Calculated results with some random noise added

When Si migration by the vacancy mechanism in La2O3 (space group P-3m1) (hexagonal, on La's site, paired with a vacancy of La, charge -2) is calculated with approximate DFT-HSE06 (remark: The lowest form's or the saddle's largest moves, in the smaller cell and then in HSE06, add up to over 0.8 Å, so HSE06's value is less sure), the migration barrier in the (0 0 1) plane is 1.73 eV.
When Ru migration by the vacancy mechanism in Pt (space group Fm-3m) (fcc, on Pt's site, paired with a vacancy of Pt) is calculated with approximate DFT-r2SCAN (remark: The final single points moved r2SCAN's barrier by -0.27 eV, so it depends on the k-points, or on which electronic state a run finds), the migration barrier in all three dimensions is 2.28 eV.
We ran approximate DFT-HSE06 on P on Si's site in HfSiO4 (space group I41/amd) (remark: some electrons of P_Si(-3) may be the host's own) and found that its (-1/-3) level relative to the valence band maximum is 6.98 eV.
We ran approximate DFT-HSE06 on the Y_Zr-Y_Zr associate in HfZrO4 (HZO) (space group No. 7) (an ordered alloy) and found that its complex binding energy (energy cost of separating the pair) for neutral pair from neutral constituents is 0.7 eV.
We ran approximate DFT-HSE06 on the O_N-Ge_Al associate in wurtzite aluminum nitride and found that its complex binding energy (energy cost of separating the pair) for Ge_Al⁻¹ + O_N⁻¹ → (Ge_Al-O_N)⁻² is 1.89 eV.
When Cl migration by the vacancy mechanism in Sc2O3 (space group Ia-3) (bixbyite, on O's site, paired with a vacancy of O, charge +1) is calculated with approximate DFT-HSE06 (remark: At the lowest form or the saddle a carrier is only weakly bound, and spreads over much of the supercell), the migration barrier in all three dimensions is 3.06 eV.
We ran approximate DFT-HSE06 on Ti migration by the interstitial mechanism in WSe2 (space group P63/mmc) (bulk 2H, charge +1, unpaired electrons: 3) and found that its migration barrier in the (0 0 1) plane is 0.83 eV.
We ran approximate DFT-r2SCAN on Pd interstitial migration in monoclinic hafnia (q = +2) and found that its migration barrier in the (1 0 0) plane is 3.5 eV.
We ran approximate DFT-HSE06 on the Ti_Zr-C_O associate in monoclinic zirconium dioxide (remark: the host may rearrange around C_O–Ti_Zr(+6); C_O–Ti_Zr(+6) may not be converged; C_O(+6) may not be converged) and found that its complex binding energy (energy cost of separating the pair) for C_O⁺⁶ + Ti_Zr⁰ → (C_O-Ti_Zr)⁺⁶ is 0.41 eV.
We ran approximate DFT-HSE06 on the C_i-P_Si associate in 4H-silicon carbide (space group No. 186) and found that its complex binding energy (energy cost of separating the pair) for Fermi energy at the conduction band edge is 1.84 eV.
We ran approximate DFT-HSE06 on the H_i-V_O associate in cubic yttria (space group No. 206) and found that its complex binding energy (energy cost of separating the pair) for V_O⁺² + H_i⁺¹ → (V_O-H_i)⁺³ is -0.33 eV.
We ran approximate DFT-HSE06 on the Si_In-Si_Ga associate in CuAu-I ordered GaInAs2 (an ordered alloy) (remark: Si_Ga–Si_In(+2) can rearrange into a lower defect) and found that its complex binding energy (energy cost of separating the pair) for Fermi energy at the conduction band edge is -0.74 eV.
We ran approximate DFT-HSE06 on B on Si's site next to Mg on Si's site in beta-Si3N4 (space group P63/m) and found that its (-2/-3) level relative to the valence band maximum is 2.42 eV.
When the V_Mg-B_Mg associate in rock-salt magnesium oxide is calculated with approximate DFT-HSE06, the complex binding energy (energy cost of separating the pair) for B_Mg⁺¹ + V_Mg⁻² → (B_Mg-V_Mg)⁻¹ is 1.49 eV.
We ran approximate DFT-r2SCAN on V_In-mediated Ge_In diffusion in bixbyite indium(III) oxide (q = -2) and found that its migration barrier in all three dimensions is 2.27 eV.
We ran approximate DFT-HSE06 on the Ti_Al-Si_Al associate in α-aluminum oxide (space group No. 167) (remark: some electrons of Si_Al(-3) may be the host's own) and found that its complex binding energy (energy cost of separating the pair) for Fermi energy at the conduction band edge is 0 eV.
We ran approximate DFT-HSE06 on the Se_Si-Bi_Si associate in diamond cubic silicon (space group No. 227) and found that its complex binding energy (energy cost of separating the pair) for Bi_Si⁺¹ + Se_Si⁰ → (Bi_Si-Se_Si)⁺¹ is 1.09 eV.
We ran approximate DFT-HSE06 on the H_i-V_S associate in tungstenite (tungsten disulfide) (space group No. 194) and found that its complex binding energy (energy cost of separating the pair) for Fermi energy at mid-gap is 1.77 eV.
We ran approximate DFT-HSE06 on Ag on Cd's site next to As on Te's site in zinc-blende CdTe (space group F-43m) (remark: the host may rearrange around Ag_Cd–As_Te(0)) and found that its (+2/0) level's depth below the conduction band minimum is 1.49 eV.
We ran approximate DFT-HSE06 on the O_N-O_N associate in h-boron nitride (space group No. 194) and found that its complex binding energy (energy cost of separating the pair) for O_N⁻¹ + O_N⁰ → (O_N-O_N)⁻¹ is 2.43 eV.
We ran approximate DFT-r2SCAN on B interstitial migration in garnet YAG (q = +3) and found that its migration barrier in all three dimensions is 0.96 eV.
When the Si_Al-N_O associate in rhombohedral perovskite LAO is calculated with approximate DFT-HSE06, the (+4/+1) level relative to the valence band maximum is 1.02 eV.
When C on O's site next to interstitial Li in alpha-quartz SiO2 (space group P3221) is calculated with approximate DFT-HSE06, the complex binding energy (energy cost of separating the pair) for neutral pair from neutral constituents is 3.8 eV.
We ran approximate DFT-r2SCAN on V_B-mediated Zr_B diffusion in zinc-blende boron arsenide (q = -2) and found that its migration barrier in all three dimensions is 2.78 eV.